Machine-learning estimates, not calculations

| crystal | case | functional | result |
|---|---|---|---|
| 3C-SiC | O_Si with a neighbouring V_Si in charge state +1 | ML-estimated HSE06 | kinetic barrier to long-range diffusion 7.18 eV |
| HfO2 | vacancy-assisted N on O sites (with V_O) carrying total charge -1, monoclinic | surrogate r2SCAN | migration barrier 3.04 eV |